Machine-learning estimates, not calculations

ML-estimated HSE06 run on HfO2 (space group Pca21), complex of the O vacancy and a Mn interstitial (remark: shallow levels aren't counted) finished: -4/-5 thermodynamic level below the CBM = 0.1 eV
surrogate HSE06 run on α-Al2O3, Cl interstitial adjacent to the Zr_Al substitutional defect (remark: shallow levels aren't counted) finished: depth of the +2/+1 level below the CBM = 5.48 eV
ML-predicted HSE06 run on 4H-SiC (space group P63mc), pair made of a Pt atom occupying a C lattice site and a vanadium atom occupying a Si lattice site (remark: shallow levels aren't counted) finished: transition level below conduction band (-1/-2) = 0.3 eV
ML-estimated HSE06 run on monoclinic ZrO2, Se_O-W_Zr complex (remark: shallow levels aren't counted) finished: ε(0/-1) measured down from the conduction band edge = 0.64 eV
surrogate HSE06 run on wurtzite GaN (space group P63mc), nearest-neighbour configuration of the O_N substitutional defect and an interstitial Cl atom (remark: shallow levels aren't counted) finished: +2/+1 level below the conduction band minimum = 1.6 eV